Learned estimates of DFT results for real and hypothetical materials (not simulated directly)

[ML-r2SCAN] Mo4UCaO16 (space group P2/c): mh* = 7.2 m₀
[ML-r2SCAN+rVV10] PdHgS2 (space group C2/c): mh* = 1.25 m₀
[ML-r2SCAN] Tc2Cu6CeF24 (space group Cm): mh* = 15.9 m₀
[ML-r2SCAN] PdSiS (space group Pca2_1): mh* = 0.44 m₀